{"compound": "Al₂CaGe₂O₈", "space_group": "No. 2", "method": "ML-r2SCAN+rVV10", "mean electron effective mass [m_e]": 0.46}
{"compound": "SnMgRb₂Se₄", "space_group": "No. 121", "method": "ML-r2SCAN+rVV10", "mean electron effective mass [m_e]": 0.47}
{"compound": "MgBa3Br8", "space_group": "R-3m", "method": "ML-r2SCAN+rVV10", "mean electron effective mass [m_e]": 0.51}
{"compound": "TiGaBiS₅", "space_group": "No. 64", "method": "ML-r2SCAN+rVV10", "mean electron effective mass [m_e]": 0.67}
{"compound": "Al₃Li₃Sr₄K₆F₂₈", "space_group": "No. 2", "method": "ML-DFT (r2SCAN)", "mean electron effective mass [m_e]": 9.6}
{"compound": "Li2S", "space_group": "Pnma", "method": "ML-DFT (r2SCAN)", "mean electron effective mass [m_e]": 0.57}
{"compound": "MnSb2Te4", "space_group": "C2/m", "method": "ML-r2SCAN+rVV10, without spin-orbit coupling, over all directions", "mean electron effective mass [m_e]": 0.32}
{"compound": "RbPrO₄", "space_group": "No. 14", "method": "ML-r2SCAN+rVV10", "mean electron effective mass [m_e]": 1.26}